Neural-network predictions for known or invented materials (not calculations)

formula; space group; functional; result
BaEuCl4; No. 11; ML-r2SCAN, quasi-harmonic to first order; average linear CTE at room temperature (r2SCAN) 24.3 ×10⁻⁶ K⁻¹
C16H10Cu3N7S3; No. 1; ML-r2SCAN+rVV10; m_e* 5.0 m₀